Q: What does ML-r2SCAN+rVV10 with HSE06 band edges give for tetragonal RbAlF₄(001) covered by tetragonal CdSiAs₂(101)?
A: The barrier height for holes going from CdSiAs₂ to RbAlF₄ is 3.07 eV.

Q: What does ML-HSE06 + spin-orbit coupling give for the GaAs₁₋ₓSbₓ (x = 0.5)/In₀.₆₈₇₅Al₀.₂₅Ga₀.₀₆₂₅As interface, coherently strained to (110)-oriented GaAs (remark: this method failed a lab check)?
A: The barrier height for holes going from GaAs₀.₅Sb₀.₅ to In₀.₆₈₇₅Al₀.₂₅Ga₀.₀₆₂₅As is 0.48 eV.

Q: What does ML-r2SCAN+rVV10, without spin-orbit coupling, averaged at 300 K, over all directions give for NaBiO3 (R-3)?
A: The average hole effective mass is 9.7 m_0.

Q: What does an ML model of the study of a defect (r2SCAN, against HSE06's band edges, with one trapped carrier's self-interaction removed) give for K at the Ba position in Ba3 O4 Zn1 (R3̄c) (remark: further charges may be stable)?
A: The ΔH_f of the defect at E_F = E_VBM + E_g/2 in its most favorable growth limit is -0.67 eV.

Task: estimate the ML-r2SCAN+rVV10 result for Ca(111) in contact with α-cristobalite-structured SiO₂(101) (remark: this method failed a lab check).
Answer: work of separation W_sep 0.45 J/m^2

Q: What does ML-DFT-r2SCAN give for the (211) F9 In1 Ta1 Tl1 surface (P4/m) (from the bulk band edges)?
A: The ionization potential is 8.85 eV.

Task: estimate the ML-r2SCAN+rVV10 with HSE06 band edges result for face-centered cubic Au(111)/cubic ZnGa₂O₄(110), lattice match 2 (remark: this method failed a lab check).
Answer: electron barrier height 1.17 eV

Task: estimate the ML-r2SCAN+rVV10 result for non-crystalline Si₀.₄La₀.₃₃Hf₀.₂₇O₀.₆₉₉N₀.₇₅₇ (remark: a learned potential made the glass).
Answer: formation energy per atom -2.42 eV/atom

Task: estimate the ML-DFT-r2SCAN result for the (114) surface of HfTi2Mn5 (I4/mmm).
Answer: r²SCAN adsorption energy of F -2.39 eV

Task: estimate the ML-r2SCAN+U result for the (P_Li + Li_P) defect complex in Ba1 Li1 O4 P1 (P6₃) (charge: 0).
Answer: antisite pair formation energy (nearby sites) 4.99 eV

Task: estimate the ML-DFT-r2SCAN result for non-crystalline Ni₂₈Y₆Si₄₄B₂₂ (at.%) (remark: a learned potential made the glass).
Answer: gravimetric density 5.05 g/cm³

Task: estimate the ML-DFT-HSE06 result for Cr3 S5 Tl1 (C2/m).
Answer: predicted energy gap 1.71 eV

Task: estimate the ML-DFT-r2SCAN result for Co1 In2 La7 Sr3 (P6̄m2).
Answer: plasma frequency ω_p 1.60 eV

Task: estimate the ML model of a dielectric-dependent hybrid + spin-orbit coupling result for the SrHfO₃/KTaₓNb₁₋ₓO₃ (x = 0.25) interface, coherently strained to (001)-oriented NaTa₀.₇₅Sb₀.₂₅O₃ (remark: this method failed a lab check).
Answer: barrier height for electrons going from SrHfO₃ to KTa₀.₂₅Nb₀.₇₅O₃ -3.02 eV

Q: What does ML-DFT-r2SCAN give for a neutral Sr vacancy in SrCo2Li9 (P6/mmm) (Sr-rich)?
A: The formation energy E_f is 1.76 eV.

Q: What does ML-r2SCAN+rVV10 give for amorphous Te43Al29As28 oxide (remark: a learned potential made the glass)?
A: The formation energy per atom is -1.73 eV/atom.